Task: estimate the ML-r²SCAN+rVV10 with HSE06 band edges result for orthorhombic potassium triselenide (100) on top of fluorite calcium fluoride (110).
Answer: band offset CBM(film) − CBM(substrate) -3.83 eV